Estimates for ideal, clean interfaces

At the surrogate r2SCAN+rVV10 level, tetragonal TiAl (101)/bcc Cr (100) shows a work of separation of 3.08 J/m².
According to surrogate r2SCAN+rVV10, fcc Cu (110)/tetragonal V₈N (100) has a work of separation of 4.26 J/m².
At the surrogate r2SCAN+rVV10 level, half-Heusler HoNiSb (110)/rock-salt KI (110) shows a work of separation of 0.52 J/m².
According to surrogate r2SCAN+rVV10, cubic Rb₂O (100)/orthorhombic ScAlO₃ (100) has a work of separation of 0.76 J/m².
According to surrogate r2SCAN+rVV10, Cmcm BaPd(010) on R-3m Sb(0001) has a work of separation of 0.86 J/m².
According to surrogate r2SCAN+rVV10, Cmcm SrSn(111) on P63/mmc Ti(0001) has a work of separation of 2.18 J/m².
At the surrogate r2SCAN+rVV10 level, hexagonal Co (0001)/rock-salt NaI (100) (remark: this method failed a lab check: work of separation) shows a work of separation of 0.57 J/m².
According to surrogate r2SCAN+rVV10, orthorhombic ZrSi (001)/rhombohedral BaSnF₆ (01-12) (remark: this method failed a lab check: work of separation) has a work of separation of 1.71 J/m².
According to surrogate r2SCAN+rVV10, cubic La (100)/monoclinic LaTaO₄ (001) (remark: this method failed a lab check: work of separation) has a work of separation of 1.3 J/m².
At the surrogate r2SCAN+rVV10 level, hexagonal AlB₂ (0001)/monoclinic InTaO₄ (110) (remark: this method failed a lab check: work of separation) shows a work of separation of 1.67 J/m².
At the surrogate r2SCAN+rVV10 level, hexagonal NbB₂ (10-11)/cubic AuZn (110) shows a work of separation of 2.44 J/m².
According to surrogate r2SCAN+rVV10, cubic AcH₂ (110)/hexagonal Ba₄Ta₂O₉ (0001) (remark: this method failed a lab check: work of separation) has a work of separation of 0.93 J/m².